Task: estimate the ML-hybrid DFT (HSE06) result for SbSeS glass (atomic ratio Sb:Se:S = 40:12:48) (remark: a learned potential made the glass).
Answer: estimated gap without tail states 2.13 eV

Task: estimate the ML-hybrid DFT (HSE06) result for Mg25.7Al12.2Si3Nb2.6O56.5 glass (remark: a learned potential made the glass).
Answer: estimated E_gap (incl. tail states) 4.79 eV